- YPt2Au3 [P6/mmm, no. 191], pair of Au_Pt and Pt_Au antisite defects, charge: 0: ML-r2SCAN swap energy ΔE_swap for two nearby atoms 0.08 eV
- ZnAl2GeAs4 [I-42m]: ML-r2SCANh (remark: without LO-TO splitting) highest Γ-point phonon frequency 366 cm-1
- Li2SbAsSeS3 [P1, no. 1]: ML-r2SCAN ion-clamped dielectric constant (r²SCAN) 7.67
- AlHfVO6 [Pnc2, no. 30], aluminum-on-vanadium antisite defect: ML-r2SCAN with HSE06 band edges (remark: further charges may be stable) acceptor level (0/−1) above E_v 0.94 eV
- Zn12Cu4Ge2Se9S3 [P1, no. 1], substitutional gallium impurity at the germanium site, under the most favorable growth conditions for the defect: ML-r2SCAN with HSE06 band edges (remark: further charges may be stable) formation energy (E_F = E_g/2) 0.48 eV
- As29S58Se13 glass: ML-HSE06 (remark: a learned potential made the glass) predicted energy gap excluding band tails 2.60 eV
- rhenium(10-11) on a copper zinc germanium selenide (001) substrate: ML-r2SCAN+rVV10 with HSE06 band edges (remark: this method failed a lab check) barrier height Φ_Bn 0.36 eV
- Np4AlInGa2Se8 [I-4, no. 82]: ML-DD-r2SCANH with spin-orbit coupling predicted electronic band gap 1.13 eV
- tin [I41/amd, no. 141], Pt in dilute solid solution: ML-r2SCAN solution enthalpy referenced to the pure solute element -0.53 eV
- NaFe3Al6Si6O21(AsO3)3F [R3m, no. 160], V_F migration, ion charge: -1, path: the easiest: ML-r2SCAN+U on a learned potential's paths migration energy barrier 4.53 eV
- amorphous Si51La29Cu20 oxynitride with 35% N: ML-r2SCAN (remark: a learned potential made the glass) low-frequency dielectric constant 14.1
- Y5Pt2In [I4/mcm, no. 140]: ML-r2SCAN shear modulus G 20.0 GPa